Surrogate-model predictions

ML-predicted HSE06 hybrid DFT run on monoclinic HfO2 [P21/c], As on O's site next to Lu on Hf's site finished: binding energy Eb for Fermi level at the host's own trapped hole's level (> 0 is attractive) = 1.36 eV
estimated HSE06 hybrid DFT run on monoclinic ZrO2 [P21/c], Fe on Zr's site next to Si on O's site finished: binding energy Eb for neutral pair from neutral constituents (> 0 is attractive) = 3.85 eV
surrogate HSE06 hybrid DFT run on corundum (aluminium oxide), Te(O)–Zr(Al) complex finished: binding energy Eb for Te(O)^0 + Zr(Al)^- ⇌ (Te(O)-Zr(Al))^- (> 0 is attractive) = 0.96 eV
ML-HSE06 hybrid DFT run on diamond cubic silicon, Na(i)–Na(i) complex finished: binding energy Eb for Na(i)^+ + Na(i)^+ ⇌ (Na(i)-Na(i))^2+ (> 0 is attractive) = -0.36 eV